Estimated by a model fitted to DFT

Mg on Mo's site next to interstitial O in 2H-MoS2 [P63/mmc] was studied in surrogate DFT-HSE06, where its Eb (energy cost of separating the pair) for Mg_Mo³⁻ + Oᵢ⁰ → (Mg_Mo–Oᵢ)³⁻ equals 0.15 eV.
Within ML-predicted DFT-HSE06, Ge on Si's site next to Ta on C's site in 3C-SiC [F-43m] (remark: shallow levels aren't counted) is found to have a trap level Et − Ev (2+/1+) of 0.28 eV.
Within surrogate DFT-HSE06, substitutional iron on the zinc site adjacent to a vanadium interstitial defect in zincblende zinc sulfide (remark: shallow levels aren't counted) is found to have a trap level Et − Ev (2+/1+) of 1.24 eV.
Cu on Zn's site next to Zn on O's site in wurtzite ZnO [P63mc] was studied in ML-estimated DFT-HSE06, where its Eb (energy cost of separating the pair) for Cu_Zn⁰ + Zn_O⁴⁺ → (Cu_Zn–Zn_O)⁴⁺ equals 1.04 eV.
Within estimated DFT-HSE06, Ga on Sc's site next to K on Sc's site in cubic Sc2O3 [Ia-3] is found to have an Eb (energy cost of separating the pair) for neutral pair from neutral constituents of 1.08 eV.
Within surrogate DFT-HSE06, substitutional phosphorus on the hafnium site adjacent to substitutional sulfur on the oxygen site in hafnium oxide (HfO₂) [No. 29] is found to have an Eb (energy cost of separating the pair) for P_Hf³⁻ + S_O²⁻ → (P_Hf–S_O)⁵⁻ of 1.39 eV.
Within estimated DFT-HSE06, Si on O's site next to interstitial Mn in β-Ga2O3 [C2/m] is found to have an Eb (energy cost of separating the pair) for Si_O⁴⁺ + Mnᵢ²⁺ → (Si_O–Mnᵢ)⁶⁺ of -1.83 eV.
A nitrogen-on-gallium antisite adjacent to substitutional oxygen on the nitrogen site in gallium nitride (GaN) was studied in ML-predicted DFT-HSE06 (remark: shallow levels aren't counted), where its trap level Et − Ev (2+/1+) equals 0.85 eV.